ML-r2SCANh gives Mg6WN8Se (space group Pm) a ΔE$_{f}$ of -0.9 eV per atom. ML-r2SCAN meta-GGA gives In$_{2}$RhZr$_{6}$ (space group Pm) a ΔE$_{f}$ of -0.4 eV per atom. ML-r2SCAN+rVV10 gives Bi$_{2}$S$_{2}$IF (space group Pmm2) a ΔE$_{f}$ of -0.9 eV per atom. ML-r2SCAN+rVV10 predicts that NpAgRbTe$_{3}$ (space group Cmcm) has a ΔE$_{f}$ of -1.0 eV per atom. ML-r2SCAN meta-GGA predicts that AlPd$_{5}$Mn$_{2}$ (space group P4/mmm) has a ΔE$_{f}$ of -0.6 eV per atom. ML-r2SCAN meta-GGA predicts that MoBaO$_{3}$F$_{2}$ (space group Pbcm) has a ΔE$_{f}$ of -3.0 eV per atom. ML-r2SCAN meta-GGA predicts that MgZnIrRu (space group Cm) has a ΔE$_{f}$ of -0.2 eV per atom. ML-r2SCAN meta-GGA predicts that RbCaAt3 (space group Pmmn) has a ΔE$_{f}$ of -1.6 eV per atom. ML-r2SCAN meta-GGA predicts that Co$_{4}$ZnDyP$_{4}$ (space group P4$_{2}$/mmc) has a ΔE$_{f}$ of -0.7 eV per atom. ML-r2SCAN meta-GGA gives MgGeGa$_{14}$ (space group Amm2) a ΔE$_{f}$ of 0.1 eV per atom. ML-r2SCAN+rVV10 predicts that Y10Sb3Te3 (space group P-62m) has a ΔE$_{f}$ of -1.1 eV per atom. ML-r2SCAN+rVV10 predicts that Y$_{8}$GeTe$_{3}$S$_{3}$ (space group R$\bar{3}$m) has a ΔE$_{f}$ of -1.7 eV per atom. ML-r2SCAN meta-GGA gives NbHfF$_{6}$ (space group P3m1) a ΔE$_{f}$ of -3.5 eV per atom. ML-HSE06+D3 gives indium(II) iodide (InI$_{2}$) (space group R3m) a ΔE$_{f}$ of -0.5 eV per atom. ML-r2SCAN+U gives K4Np3Tl3Hg2F24 (space group Cc) a ΔE$_{f}$ of -3.1 eV per atom. ML-r2SCAN+rVV10 predicts that CrNOF$_{7}$ (space group P$\bar{1}$) has a ΔE$_{f}$ of -1.8 eV per atom.